# Machine-learning estimates for materials that may not exist (not simulated directly)

With ML-r2SCAN with HSE06's shift, we obtain for amorphous Ge41Hf37Y22 oxide (remark: a learned potential made the glass; this method failed a lab check) a predicted Tauc band gap of 5.1 eV.

Calculations on amorphous Ta82Mg18 oxide with ML-r2SCAN with HSE06's shift (remark: a learned potential made the glass; this method failed a lab check) yield a predicted Tauc band gap of 4.7 eV.